Learned estimates of DFT results for known or invented materials (not first-principles results).

Calculations on trigonal Be1 Cr2 Ir2 in P-3 with ML-DFT-r2SCAN yield an estimated band gap with spin-orbit coupling of 0.00 eV.

With ML-DFT-r2SCAN, we obtain for tetragonal Pa1 Pt2 Ti3 in P4mm a colour CIELAB (L*) of 82.9.

Calculations on trigonal Co1 Fe1 O6 Te1 in P312 with ML-r²SCAN+U yield an ionic permittivity of 9.6.

With ML-r²SCAN+U and HSE06, we obtain for monoclinic Ba3 O9 U2 Y1 in Cm a refractive index of 2.02.